monolayer ZrSe2 on In(001)
functional: ML-r2SCAN+rVV10
unrelaxed work of separation: 0.50 J/m²